Compound	Symmetry	Case	Method	Remark	Result
Cd3Ca3HfSn5O18	P21/m	-	ML-HSE	-	volume 13 Å3/atom
W2MoO7	P-1	-	ML-r²SCAN	-	stiffness coefficient c13 136 GPa
trigonal BaLaPd2Sb2	#164	-	ML-r2SCAN+rVV10	-	reflectance at 650 nm 43 %
InGeTe3	P-31m	interstitial H, in the growth that favours it most	ML-r2SCAN+rVV10 with HSE06 band edges	further charges may be stable	formation energy E_f of the defect with charge -1 for a Fermi level at the top of the valence band 2.5 eV